Estimates, from a fitted model

For each compound: ML-estimated highest phonon frequency [cm⁻¹]; ML-estimated nanoindentation hardness [HV]; ML-estimated shear modulus μ [GPa]; ML-estimated volume per atom V₀ [Å³]
Ag₃As₅Se₉ | 252 84 13.6 23.8
Mg₂ScTaO₆ | 788 1078 91 10.92
Sr₂CdMoO₆ | 805 644 49.3 13.57
CaH4NCl0.85F0.15O5 | 3285 37.3 11.8 11.15
MgSe₃Zn₂ | 299 155 23.1 23.7
Cs₂NiPdO₄ | 730 329 15.8 20.6
K₃AsO₈ | 878 154 14.8 14.84
SrCd₄Se₅ | 197 114 17.8 27.5
KSn₂Cl | 197 82 9.6 32.1
Co₃H₂₄Pt₆C₆Se₄ | 2662 228 14.2 10.46
GaAs₀.₉₇₄N₀.₀₂₆ | 347 698 46.8 22.3
BaI4 | 140 55 6.6 43.8
Cs₂AuN₂ | 1273 136 8.7 28.5
Ru₂(SeO₃)₃ | 868 456 18.9 13.99
Ir0.29Cr0.71O2 | 766 1538 100 9.88
ZnCdO₂ (R3̄m, #166) | 493 466 46.7 11.69
Ti16H8N2Cl2O2 | 1302 710 72 11.26
Tm₂MnNiO₆ | 651 1215 83 10.67
KGa(NH₂)₄ | 3320 244 14.3 10.42
CoF₆Pd | 559 405 26.6 12.33
RbVTi₃O₉ | 973 688 47.6 13.75
LiGeO2 | 796 544 41.1 11.40
LaRbTiO₄ | 774 518 49.2 15.01
SmNiGe₂ | 268 407 51 18.01
BaC | 1129 225 10.9 29.6
P0.25Si0.75 | 545 837 50 19.40
KNbGe₃O₉ | 988 610 34.6 15.11
IMnO₄ | 844 429 25.7 13.89
AgPt(SO₄)₂ | 1200 359 18.1 13.04
LiBr₀.₆₄Cl₀.₃₆ (Fm3̄m, #225) | 214 29.7 17.8 19.64
As₂CaO₇Rb₂ | 914 276 25.0 16.66
SmInS₂O | 508 387 36.4 19.70